Neural-network predictions (not calculations)

## Ag₅Al₃ in Amm2
ML-r²SCAN+rVV10 results
formation enthalpy: -0.03 eV/atom

## BeSiO₃ in Aem2, Be vacancy (VBe), growth conditions giving the lowest defect formation energy
ML-r²SCAN with HSE06 band edges results
remark: further charges may be stable
E_form (EF at midgap): 1.55 eV